The (11-24) surface of PdNb4Se8 (P63/mmc) was studied in ML-r2SCAN meta-GGA, where its surface energy σ equals 0.62 J m-2. Eu3Fe6Ag2Au3Br24 (C2/m, #12) was studied in ML-r2SCAN meta-GGA, where its predicted Eg equals 0.00 eV. TiTe on Si(001), with segregated P was studied in ML-r2SCAN meta-GGA, where its areal energy density of the interface equals 0.52 J m-2. PbTiO3/Ba0.5Sr0.5Hf0.25Ti0.75O3 (substrate: KTaO3(001)) was studied in an ML model of a dielectric-dependent hybrid + spin-orbit coupling (remark: this method failed a lab check), where its valence-band offset (PbTiO3 minus Ba0.5Sr0.5Hf0.25Ti0.75O3) equals 1.05 eV. hexagonal MoN(11-20) on top of orthorhombic Ge2ON2(110) was studied in ML-r²SCAN+rVV10 (remark: this method failed a lab check), where its work of interfacial separation equals 2.73 J m-2. Within ML-r²SCAN+rVV10, Sc2GeTe5 (P-1, #2) is found to have a predicted Eg of 0.14 eV. GaOs deposited on amorphous SiO2 was studied in ML-r2SCAN meta-GGA (remark: a learned potential made the glass; this method failed a lab check), where its EWF equals 4.21 eV. Fm-3m NaBr(110) on Pna21 BiInO3(010) was studied in ML-r²SCAN+rVV10 with HSE06 band edges, where its valence-band offset (NaBr minus BiInO3) equals -0.68 eV. SrYAgS3 (Pnma, #62) was studied in ML-r²SCAN+rVV10, where its hole effective mass mh* equals 1.05 m_e. Within ML-r2SCAN meta-GGA, La5Cu2Al (I4/mcm, #140) is found to have a rigidity modulus of 11.8 GPa. Within ML-r²SCAN+rVV10, orthorhombic Au2O3(110) on top of cubic GaP(100) (remark: this method failed a lab check) is found to have a work of interfacial separation of 3.44 J m-2. Within ML-r2SCAN meta-GGA, Hf2Zr3Os4Ru6 (I41/amd, #141) is found to have an unscreened plasma frequency of 3.89 eV. Within ML-r²SCAN+rVV10, the (10-11) surface of Li3VTe4 (P3m1) is found to have a surface energy σ of 0.27 J m-2. amorphous 75.8TiO2–24.2Al2O3 (mol%) was studied in ML-r2SCAN meta-GGA (remark: a learned potential made the glass), where its εs equals 20.2. Within ML-r2SCAN meta-GGA, Cs3TeF8 (Cmcm) is found to have an electron effective mass m* of 10.1 m_e. Within ML-r2SCAN meta-GGA, a Ta7Mo8BiC16(212) slab (P-1, #2) is found to have a work function of 3.85 eV. Within ML-r²SCAN, with HSE06's ε∞, Sc2ZrO5 (Cmcm, #63) is found to have a total (electronic + ionic) dielectric constant of 13.8. The V(Si) defect in Mg3SiO (Imma, #74) was studied in ML-HSE06 hybrid DFT (remark: further charges may be stable), where its (+/0) donor level above the valence band equals 0.63 eV. Ca6LaGaP3N3 (I212121) was studied in ML-r2SCAN meta-GGA, where its ε∞ (r2SCAN) equals 7.54. a CsRbSc2Hf6N10(001) slab (Pm, #6) was studied in ML-r2SCAN meta-GGA, where its work function equals 2.18 eV. amorphous 66.7SiO2–18.7B2O3–14.7Al2O3 (mol%) was studied in ML-r²SCAN+rVV10 (remark: a learned potential made the glass), where its elastic modulus (E) equals 59 GPa. Within ML-r2SCAN meta-GGA, Li2LaGdF8 (I-4, #82) is found to have a hole effective mass mh* of 15.3 m_e. O on As's site in InAl2As3 (Cc) (in the growth that favours it most) was studied in ML-r²SCAN+rVV10 with HSE06 band edges (remark: further charges may be stable), where its midgap formation energy equals 2.52 eV. a ScGa3/GaAs(110) stack was studied in ML-r²SCAN with HSE06 band edges (remark: this method failed a lab check), where its electron barrier height equals 0.51 eV.